Machine-learning estimates, not calculations

ML-estimated r2SCAN+rVV10 predicts that a PrBr$_3$ (11$\bar{2}$0)/Sr$_4$As$_2$O (101) junction has a work of separation of 0.51 J/m^2.
ML-estimated r2SCAN+rVV10 predicts that a SnO$_2$ (100)/Ag$_2$O (110) junction has a work of separation of 1.31 J/m^2.
ML-estimated r2SCAN+rVV10 predicts that a NbTe$_4$ (100)/Nb$_3$S$_4$ (10$\bar{1}$0) junction has a work of separation of 1.12 J/m^2.
ML-estimated r2SCAN+rVV10 predicts that a ZrMo$_2$ (110)/IrSb$_3$ (110) junction (remark: this method failed a lab check: work of separation) has a work of separation of 3.33 J/m^2.
ML-estimated r2SCAN+rVV10 gives a BaAg$_5$ (10$\bar{1}$0)/MgB$_7$ (011) junction (remark: this method failed a lab check: work of separation) a work of separation of 2.12 J/m^2.
ML-estimated r2SCAN+rVV10 gives Pm-3m BaZrO3(100) on R-3m RbDyS2(0001) a work of separation of 0.38 J/m^2.
ML-estimated r2SCAN+rVV10 predicts that a Hf (10$\bar{1}$1)/YSe (100) junction has a work of separation of 1.7 J/m^2.
ML-estimated r2SCAN+rVV10 gives a PdCu$_3$ (100)/Ru (0001) junction a work of separation of 3.96 J/m^2.